# Approximate values from a learned model for known or invented materials (not simulated directly)

Within ML-r²SCAN, Y2Cu3Zn8W6 (R-3m) is found to have a shear modulus of elasticity of 86 GPa. La2Ti3In6Te16 (P1) was studied in ML-r²SCAN, where its shear modulus of elasticity equals 14 GPa. TaCoNaO4 (No. 5) was studied in ML-r2SCAN+U, where its shear modulus of elasticity equals 44 GPa. Zn7Be7Se10S4 (Cc) was studied in ML-r²SCAN, where its shear modulus of elasticity equals 43 GPa. Co2PtSe4 (Fd-3m) was studied in ML-r²SCAN, where its shear modulus of elasticity equals 31 GPa. MoAl5GaBa4O16 (No. 119) was studied in ML-GGA-PBEsol, where its shear modulus of elasticity equals 37 GPa. Within ML-r²SCAN, MoNb2K2Si6N12 (No. 189) is found to have a shear modulus of elasticity of 74 GPa. Within ML-r2SCAN+rVV10, AlMg2FrTe4 (No. 7) is found to have a shear modulus of elasticity of 10 GPa.